Estimated by a model fitted to DFT

* bulk 2H-tungsten(IV) sulfide, Ge_i diffusion, net charge +4: surrogate r²SCAN migration barrier 1.42 eV
* monoclinic zirconium(IV) oxide, Ti_i diffusion, net charge 0: ML-r²SCAN migration barrier 2.55 eV
* beta-trisilicon tetranitride (P63/m), C-Ti pair (C_i–Ti_Si): ML-HSE (remark: shallow levels aren't counted) (1+/0) thermodynamic transition level above the valence band edge 1.94 eV
* beta-Ga2O3 (C2/m), Ag on Ga's site next to B on Ga's site: ML-predicted HSE E_bind for Ag_Ga^1+ + B_Ga^1+ ⇌ (Ag_Ga-B_Ga)^2+ (positive if bound) 0.5 eV
* ferroelectric orthorhombic hafnium(IV) oxide, W-Mg pair (W_Hf–Mg_Hf): surrogate HSE (remark: shallow levels aren't counted) (6−/8−) thermodynamic transition level above the valence band edge 5.98 eV
* fluorite calcium difluoride, Y-Ag pair (Y_Ca–Ag_Ca): ML-predicted HSE E_bind for Ag_Ca^1+ + Y_Ca^1+ ⇌ (Ag_Ca-Y_Ca)^2+ (positive if bound) -0.11 eV
* ordered Hf0.5Zr0.5O2 (Pc), Ca-C pair (Ca_Hf–C_O), atomically ordered alloy: estimated HSE (remark: shallow levels aren't counted) (4+/2+) thermodynamic transition level above the valence band edge 2.88 eV
* wurtzite aluminium nitride, Zr-Mn pair (Zr_Al–Mn_Al): ML-estimated HSE E_bind for Mn_Al^0 + Zr_Al^1+ ⇌ (Mn_Al-Zr_Al)^1+ (positive if bound) 0.22 eV
* C54 titanium disilicide, vacancy-mediated B diffusion on the Ti sublattice: estimated r²SCAN migration barrier 3.19 eV
* B4 zinc monoxide, Mo-Li pair (Mo_Zn–Li_Zn): ML-estimated HSE (remark: shallow levels aren't counted) (2+/1+) thermodynamic transition level above the valence band edge 1.3 eV
* antiferrodistortive strontium titanium trioxide, La-Ge pair (La_Sr–Ge_Sr): surrogate HSE E_bind for Ge_Sr^2+ + La_Sr^1+ ⇌ (Ge_Sr-La_Sr)^3+ (positive if bound) -0.03 eV
* fluorite-type cobalt disilicide, vacancy-mediated Sb diffusion on the Si sublattice: ML-estimated r²SCAN migration barrier 2.08 eV